crystal  symmetry  case  method  result
Dy3O4F  R-3m  temperature: 300 K  ML-r2SCAN meta-GGA  isotopically pure lattice thermal conductivity 3.23 W/(m K)
CsHSeO3  P-1  -  ML-r2SCAN meta-GGA  mean lattice thermal conductivity with one isotope of each element at 300 K by the Boltzmann equation in r2SCAN 0.82 W/(m K)
ZnPO3F  I4  temperature: 300 K  ML-r2SCAN meta-GGA  isotopically pure lattice thermal conductivity 1.84 W/(m K)
KNaSb2Se4  P1  at 300 K  ML-r2SCAN+rVV10  isotopically pure lattice thermal conductivity 0.49 W/(m K)